Q: What does ML-r2SCAN+rVV10 give for K3Mg2Tl3Te2S12 (space group I-42d, tetragonal)?
A: The enthalpy of formation is -0.8 eV atom⁻¹.

Task: estimate the ML-r2SCAN+rVV10 result for Cs2HfSBr4 (space group P1).
Answer: enthalpy of formation -1.9 eV atom⁻¹

Q: What does ML-r2SCAN+rVV10 give for Sc3Ru4Bi intermetallic (space group R-3m, rhombohedral)?
A: The enthalpy of formation is -0.5 eV atom⁻¹.

Q: What does ML-PBEsol give for ScNiPtGa intermetallic (space group P-6m2, hexagonal)?
A: The enthalpy of formation is -0.8 eV atom⁻¹.

Task: estimate the ML-r2SCAN result for yttrium nitride (YN) (space group P63/mmc, hexagonal).
Answer: enthalpy of formation -1.8 eV atom⁻¹

Task: estimate the ML-r2SCAN+rVV10 result for MgSnP2O7 (space group P21/c, monoclinic).
Answer: enthalpy of formation -2.4 eV atom⁻¹

Q: What does ML-r2SCAN+rVV10 give for KCu2PSe4 (space group I-42m, tetragonal)?
A: The enthalpy of formation is -0.4 eV atom⁻¹.

Q: What does ML-r2SCAN give for Na4Al6AgAu intermetallic (space group Pbam, orthorhombic)?
A: The enthalpy of formation is -0.1 eV atom⁻¹.